* Ag2GaAlO4 (space group P-3m1): ML-r²SCAN vibrational free energy (200 K) 55 meV/atom
* rhombohedral Ru6Nb7 (space group R-3m): ML-r²SCAN vibrational free energy (200 K) 8 meV/atom
* rhombohedral MgCaSe2 (space group R-3m): ML-r²SCAN vibrational free energy (200 K) 6 meV/atom
* rhombohedral InKS2 (space group R-3m): ML-r²SCAN vibrational free energy (200 K) 8 meV/atom
* orthorhombic SnBeO3 (space group Cmcm): ML-r²SCAN vibrational free energy (200 K) 80 meV/atom
* Ti6Co16Si7 (space group Fm-3m): ML-r²SCAN vibrational free energy (200 K) 36 meV/atom
* rhombohedral As2Se2S (space group R-3m): ML-r2SCAN+rVV10 vibrational free energy (200 K) -5 meV/atom
* P2Ge2S5 (space group C2/c): ML-r2SCAN+rVV10 vibrational free energy (200 K) 21 meV/atom
* cubic ordered Sn0.5Si0.5 (space group P2_13): ML-r²SCAN vibrational free energy (200 K) 14 meV/atom
* In4ICl8O5F3 (space group Cm): ML-r2SCAN+rVV10 vibrational free energy (200 K) 22 meV/atom
* orthorhombic Co2Pr6Te3O9 (space group Cmc2_1): ML-r2SCAN+U vibrational free energy (200 K) 26 meV/atom
* RbZnCl3 (space group Cmc21): ML-r2SCAN+rVV10 vibrational free energy (200 K) -10 meV/atom
* monoclinic Os2ZnMgSe2S4 (space group Cm): ML-r2SCAN+rVV10 vibrational free energy (200 K) 26 meV/atom
* monoclinic Ga2Se5 (space group Cc): ML-r2SCAN+rVV10 vibrational free energy (200 K) -2 meV/atom
* monoclinic SnPdF6 (space group P2_1/m): ML-r²SCAN vibrational free energy (200 K) 35 meV/atom
* TaMn2Ag2SbO12 (space group P-31c): ML-r²SCAN vibrational free energy (200 K) 57 meV/atom
* rhombohedral Bi2Te2S (space group R-3m): ML-r2SCAN+rVV10 vibrational free energy (200 K) -22 meV/atom
* rhombohedral Nb2MnLi2O5 (space group R3m): ML-r2SCAN+U vibrational free energy (200 K) 58 meV/atom
* tetragonal LiBaSF (space group P4/nmm): ML-r²SCAN vibrational free energy (200 K) 21 meV/atom
* hexagonal cadmium telluride (space group P6_3mc): ML-r2SCAN+rVV10 vibrational free energy (200 K) -25 meV/atom
* hexagonal Zn6Hf2Y (space group P6/mmm): ML-r²SCAN vibrational free energy (200 K) -1 meV/atom
* cubic Co23Sc6 (space group Fm-3m): ML-r²SCAN vibrational free energy (200 K) 19 meV/atom
* tetragonal BeSiB2N4 (space group I-4): ML-r²SCAN vibrational free energy (200 K) 132 meV/atom
* SrAgScTe3 (space group Cmcm): ML-r2SCAN+rVV10 vibrational free energy (200 K) -19 meV/atom
* tetragonal ScAgRa2S4 (space group P4/mmm): ML-r²SCAN vibrational free energy (200 K) -4 meV/atom
* triclinic Ti2PtS6 (space group P-1): ML-r2SCAN+rVV10 vibrational free energy (200 K) 31 meV/atom
* tetragonal Fe3GaTl2K3F18 (space group I-4): ML-r2SCAN+U vibrational free energy (200 K) 21 meV/atom
* hexagonal zirconium diboride (space group P6/mmm): ML-r²SCAN vibrational free energy (200 K) 86 meV/atom
* cubic Ni2FrF6 (space group Fd-3m): ML-r2SCAN+U vibrational free energy (200 K) 26 meV/atom
* orthorhombic NiFr2F4 (space group Pmmm): ML-r2SCAN+U vibrational free energy (200 K) 6 meV/atom
* cubic Rh2Cd3Ge3O12 (space group Ia-3d): ML-r²SCAN vibrational free energy (200 K) 58 meV/atom
* triclinic Mn2ThSi3O12 (space group P-1): ML-r2SCAN+U vibrational free energy (200 K) 82 meV/atom